Estimated by a model fitted to DFT

Within ML-predicted HSE06, a complex of substitutional Cd on the Al sublattice and an O atom at an interstitial site in α-Al2O3 is found to have a binding energy at E_F = mid-gap of 0.28 eV.
Si-site F with an adjacent Si vacancy carrying total charge 0 in SiC [P63mc] (4H) was studied in ML-estimated r2SCAN, where its hopping barrier for long-range diffusion equals 6.3 eV.
Within surrogate HSE06, a W atom occupying a Hf site paired with a Cr atom at an interstitial site in polar orthorhombic HfO2 [Pca21] is found to have an association energy for W_Hf(-3) + Cr_i(-1) → W_Hf–Cr_i(-4) of 1.17 eV.
The B_Ga-B_Ga pair in wurtzite GaN was studied in ML-HSE06, where its fixed-charge binding energy for B_Ga(0) + B_Ga(+1) → B_Ga–B_Ga(+1) equals 0.51 eV.